Estimated by a model fitted to DFT

ML-estimated r2SCAN+rVV10 gives tetragonal LaCuOS(001) on trigonal La2O2S(01-11) a W_sep of 1.35 J/m^2.

ML-estimated r2SCAN+rVV10 predicts that rhombohedral HgIn(11-20) on hexagonal Ru7B3(10-10) has a W_sep of 2.55 J/m^2.

ML-estimated r2SCAN+rVV10 predicts that the SnO2(100)/Os(0001) interface (remark: this method failed a lab check: a work of adhesion's change between two substrates) has a W_sep of 1.87 J/m^2.

ML-estimated r2SCAN+rVV10 predicts that hexagonal HfB2(11-20) on hexagonal La(0001) has a W_sep of 3.41 J/m^2.

ML-estimated r2SCAN+rVV10 predicts that tetragonal WSi2(101) on CsCl-type PrCd(100) has a W_sep of 3.06 J/m^2.

ML-estimated r2SCAN+rVV10 gives cubic RhSi(100) on cubic NbC(100) a W_sep of 2.77 J/m^2.

ML-estimated r2SCAN+rVV10 gives cubic TiRu(110) on cubic Ca3SnO(110) (remark: this method failed a lab check: work of separation) a W_sep of 1.63 J/m^2.

ML-estimated r2SCAN+rVV10 predicts that rhombohedral Ti2O3(01-12) on fcc Co(100) has a W_sep of 2.58 J/m^2.

ML-estimated r2SCAN+rVV10 predicts that rhombohedral PdCoO2(01-12) on cubic ScPt3(110) has a W_sep of 2.44 J/m^2.

ML-estimated r2SCAN+rVV10 predicts that P63/mmc Er(10-10) on Pnma BeAl2O4(100) (remark: this method failed a lab check: work of separation) has a W_sep of 2.64 J/m^2.

ML-estimated r2SCAN+rVV10 predicts that β-Ta2N(0001) on trigonal SrZn2P2(0001) (remark: this method failed a lab check: work of separation) has a W_sep of 2.67 J/m^2.

ML-estimated r2SCAN+rVV10 gives cubic TbHg(111) on cubic ScS(100) a W_sep of 1.38 J/m^2.